Machine-learning estimates, not calculations

β-Ga2O3 [C2/m], Sn on Ga's site next to interstitial Cl by ML-predicted hybrid DFT (HSE06) (remark: shallow levels aren't counted) → (+2/+1) thermodynamic transition level above the valence band edge 2.31 eV